Surrogate-model predictions

We ran ML-r2SCAN+rVV10 on Pm-3m ZrRh₃(100) on P6₃/mmc Hf(0001) and found that its interface separation energy is 6.2 J m⁻².

We ran ML-r2SCAN+rVV10 on Fm-3m TaC(100) on Fm-3m HgPo(100) and found that its interface separation energy is 1.5 J m⁻².

We ran ML-r2SCAN+rVV10 on P-31m CdAs₂O₆(10-10) on P2₁2₁2₁ ZnO₂H₂(001) and found that its interface separation energy is 1.4 J m⁻².

We ran ML-r2SCAN+rVV10 on P4/mmm TiAlN₂(001) [rock salt (100)] on Cmmm Nb₅B₆(010) and found that its interface separation energy is 3.1 J m⁻².

When P2₁/m ZrSe₃(101) on Cmc2₁ Bi₂SiO₅(100) is calculated with ML-r2SCAN+rVV10, the interface separation energy is 0.6 J m⁻².

When Fd-3m HfW₂(110) on Fm-3m Pt(100) is calculated with ML-r2SCAN+rVV10, the interface separation energy is 6.5 J m⁻².

When Fm-3m CaF₂(110) on Cc Cu₂GeSe₃(010) is calculated with ML-r2SCAN+rVV10, the interface separation energy is 0.7 J m⁻².

We ran ML-r2SCAN+rVV10 on Fm-3m NiO(100) on C2/c MgGeO₃(11-1) and found that its interface separation energy is 1.1 J m⁻².